1. O12 Sc2 Se4 Sr1 (P-1), oxygen-site barium (Ba_O): ML-r2SCAN with HSE06 band edges (remark: further charges may be stable) (+1/0) CTL above the VBM 2.92 eV